Estimates, from a fitted model

Columns: ML-estimated band gap [eV]; ML-estimated atomic volume [Å³]; ML-estimated highest phonon frequency [cm⁻¹]; ML-estimated Debye characteristic temperature [K]
Mg3Lu6K2Se13 2.3 26.5 261 210
Rb2ZrI4Br2 2.2 39.9 212 118
Ga0.1Cd0.88Sb0.12Se0.9 1.4 27.9 233 188
Ga0.94Te2In0.06Ag 1.3 29.8 208 179
Zn5ZrGeTe7Se2 1.1 27.8 268 207
Gd2TeS2 2.2 27.3 288 222
Cs2AgBiBr5I 2.2 37.5 173 132
Zn4KAs3 0.9 22.0 226 232
NiNd2SiO6 3.7 11.27 825 502
Ca0.99Ni0.01O 6.2 13.78 315 650
NdB2FO4 6.7 10.69 1422 510
AgMnF6 2.2 13.13 609 237
AlCo2AgTe4 1.0 25.3 324 187
KCa1.8Ba0.2Nb3O10 3.5 13.92 893 452
In0.23Ga0.77NO0.05 2.5 12.24 723 541
TlAgIn2GeSe6 1.7 27.5 279 171
Ca2.65Sr0.7Pr0.66Bi3 [No. 220] 0.25 33.1 194 184
GaN0.9997Mg0.0003 3.4 11.47 685 636
AgAlMg2Te4 [No. 121] 2.4 31.1 315 189
Fe2S3 0.8 15.86 409 376
AgTa3(SeO3)4 3.3 15.16 898 284
GdGa3S6 2.8 21.5 402 285
Mg2.55Ho0.45Sb2 [No. 164] 0.64 26.8 251 259
Al0.47In0.53P 2.3 22.8 427 377
NdNbS4 1.6 21.9 415 295
Pd0.85Pt0.15SeS 0.60 19.56 372 228
Li2InAlSe4 3.1 24.3 400 251
InSeCl (indium selenide chloride) 2.7 27.4 271 168
Sr3As2(PS4)4 [Pbcn] 2.8 24.1 584 248
Rb4Li9(SbS3)4 2.7 24.0 433 219
Cd0.01In0.96Te0.04As0.99 0.54 28.0 219 237
TlGa0.98In0.02S2 2.7 24.3 396 187